Estimates for ideal, clean interfaces

1. cubic LaPt₂(111)/antifluorite Ir₂P(100): ML-r²SCAN+rVV10 work of separation per unit area 4.33 J/m2
2. hexagonal LiPd(0001)/cubic YB₆(110): ML-r²SCAN+rVV10 work of separation per unit area 2.64 J/m2
3. tetragonal CdZnTe₂(112) [zincblende (110)]/hexagonal CrSi₂(101̄0): ML-r²SCAN+rVV10 work of separation per unit area 1.5 J/m2
4. hexagonal Tb(101̄0)/monoclinic SrAl₄O₇(100): ML-r²SCAN+rVV10 (remark: this method failed a lab check: work of separation) work of separation per unit area 1.63 J/m2
5. tetragonal MnAl(001)/rhombohedral Ga₃PO₇(112̄0): ML-r²SCAN+rVV10 (remark: this method failed a lab check: work of separation) work of separation per unit area 2.82 J/m2
6. orthorhombic FeP₂(010)/hexagonal ZnO(101̄0): ML-r²SCAN+rVV10 work of separation per unit area 1.16 J/m2
7. cubic Laves phase HfMo₂(100)/tetragonal GeO₂(101): ML-r²SCAN+rVV10 (remark: this method failed a lab check: work of separation) work of separation per unit area 3.92 J/m2
8. I41/amd Mo2N(001) on Pm-3m TmTl(100): ML-r²SCAN+rVV10 work of separation per unit area 3.02 J/m2
9. α-Al(110)/cubic Co₂MnGa(110): ML-r²SCAN+rVV10 work of separation per unit area 3.54 J/m2
10. film of Ta(110) on CuAl2-structured Ta₂Si(101): ML-r²SCAN+rVV10 (remark: this method has passed no lab check, and failed one on pairs that react) interface separation energy 4.43 J/m2
11. L12 ScRh₃(100)/hexagonal Hf₅Si₃(101̄0): ML-r²SCAN+rVV10 work of separation per unit area 5.82 J/m2
12. orthorhombic TaNi₃(001)/cubic PbS(100): ML-r²SCAN+rVV10 (remark: this method failed a lab check: work of separation) work of separation per unit area 2.19 J/m2